Estimates, from a fitted model

# ML-estimated band gap [eV]; ML-estimated static dielectric constant; ML-estimated highest phonon frequency [THz]; ML-estimated formation enthalpy [eV per atom]
MgCdSnSe4 is 1.91, 10, 8.65, -0.78
La2V2WO10 is 1.96, 22, 27.3, -2.97
Na0.3Li0.7AsSe2 is 1.47, 19, 9.67, -0.62
Cd0.97Al0.03O is 2.64, 18, 10.9, -1.39
Cs2TiPb3O9 is 2.25, 18, 20.9, -1.66
BaTa2As2S11 is 1.82, 19, 14.2, -0.81
Ca2Nb2TeO10 is 3.72, 16, 25.6, -2.70
RbDy2AsS7 is 2.44, 11, 13.4, -1.35
EuFe0.06Cd1.94Sb2 is 0.49, 22, 4.50, -0.57
Zn12Ge17(Si4O29)2 is 5.30, 9, 30.5, -2.22
RbLaGeTe4 is 1.32, 12, 6.94, -0.99
InAs0.93Sb0.07 is 0.34, 16, 6.62, -0.28
Cr1.3Te4B0.7Co is 0.28, 17, 15.3, -0.25
Sr3GeS5 is 3.11, 11, 12.5, -1.79
Cs0.85K0.15Sb2S4 (P-1, No. 2) is 2.01, 28, 11.0, -0.60
NaNiBO3 is 3.69, 7.9, 39.1, -2.10
Cu2ZnSnS2.72Se1.28 is 1.37, 12, 10.2, -0.56
CsK0.21Rb0.63Br3 is 2.75, 6.5, 5.44, -1.65
Na0.98Ag0.02PdS2 is 1.27, 13, 11.4, -0.70
Al1.3Fe1.7O4 is 1.58, 14, 21.8, -2.43
DyNiO3 is 0.40, 22, 17.7, -2.53
Na2SnS3 is 2.73, 9, 10.8, -1.01
Cs2ZrBr5.98F0.02 is 3.62, 7.9, 7.05, -1.97
Sm3AlO6 is 5.63, 15, 21.5, -3.75